README: all listed values are machine-learned estimates of what the stated method would give and should not be cited as calculations or measurements. Some random noise has been added.

For the Mn_i–Ru_Sr pair in tetragonal strontium titanate (I4/mcm, no. 140), the E_bind (neutral pair from neutral constituents, positive = bound) at the estimated HSE06 level of theory is 2.9 eV.
The estimated HSE06 result for the Eb (neutral pair from neutral constituents, positive = bound) of oxygen-site fluorine paired with the cobalt interstitial in tetragonal strontium titanium oxide is about 0.32 eV.
For the E$_{bind}$ (positive means attraction) for neutral pair from neutral constituents of W on Al's site next to interstitial Hf in zinc-blende AlAs (F-43m), estimated HSE06 yields about 1.6 eV.
[estimated HSE06] The binding energy of the complex (energy released on pairing) for neutral defects for a vacancy of C next to In on Si's site in 4H-SiC (P63mc) is 3.9 eV.
For 1L WSe2 containing the Te_Se substitutional defect and one B atom adsorbed on the sheet as nearest neighbours, we find the estimated HSE06 pair binding strength (energy by which the neutral pair lies below its separate neutral constituents) to be 1.0 eV.
For 1L WS2 containing a vacancy on the S sublattice and substitutional C on the S site as nearest neighbours, the binding energy (energy released when two neutral defects form a neutral pair) at the estimated HSE06 level of theory is 0.6 eV.
The estimated HSE06 value of the binding energy (neutral defects, positive if bound) for a defect pair of a missing Ti atom and Au substituting for Ti (VTi–AuTi) in anatase titanium dioxide is 0.7 eV.
